Estimates, from a fitted model

ML-estimated volume per atom [Å³]
LaCeSi6: 19.07
ZnIr2Se4: 20.2
CePt3B0.9P0.1: 16.12
Ce10Ni3Rh: 27.4
Mn(NCO)2: 13.02
Cmmm Dy3Ni2Sn7: 22.5
Nb3O6N: 12.63
RhBr3: 25.5